None of the values below was calculated or measured; each is a machine-learned estimate of what the named method would yield. Some random noise has been added.

Here the interstitial trapping energy (energy before capture minus energy after, neutral charge states throughout) for the complex formed when the Zr interstitial joins a vacancy whose nearest neighbours include two In in Ge is given by estimated HSE06 as 1.6 eV.
With exchange and correlation described by estimated HSE06, the neutral-state binding energy for the nearest-neighbour pair of substitutional In on the Ge site and H on the Si sublattice in SiGe, ordered as zinc blende (the real alloy is random) is 1.7 eV.
For the first-neighbour pair formed by Sn on the Ge sublattice and the Sr-on-Si substitution in SiGe, we find the estimated HSE06 neutral-pair binding energy (positive when the pair is more stable than its separate neutral parts) to be 0.12 eV.
For the Nb_i defect and B at an interstitial site on neighbouring sites in SiGe, ordered as zinc blende (the real alloy is random) (remark: all defects neutral), the estimated HSE06 defect-defect binding energy is 1.8 eV.
[estimated HSE06] The interstitial detachment energy (cost of moving the added interstitial far from the cluster, all species neutral) for the defect in germanium made by adding interstitial vanadium to a complex of one vacancy and one Zn on adjoining lattice sites is 2.8 eV.
Here the defect-defect binding energy for a defect pair in Si with Ti on a host lattice site next to interstitial Au (remark: all defects neutral) is given by estimated HSE06 as 3.0 eV.
With the estimated HSE06 functional, the neutral-pair binding energy (positive when the pair is more stable than its separate neutral parts) for a substitutional As atom immediately neighbouring interstitial Li in germanium works out to 0.2 eV.
For substitutional La on the Si site adjacent to a single Ru interstitial in silicon, the estimated HSE06 neutral-pair binding energy is about 2.4 eV.
Using estimated HSE06, we find that the interstitial trapping energy for the complex formed when the Hf_i defect joins a complex of one vacancy and one Se on adjoining lattice sites in Si (Fd-3m) (remark: all defects neutral) is 3.03 eV.
Next is Hf at an interstitial site added to a vacancy decorated with two As on adjacent substitutional sites in Ge (remark: all defects neutral), where estimated HSE06 puts the incremental interstitial binding energy at 2.60 eV.
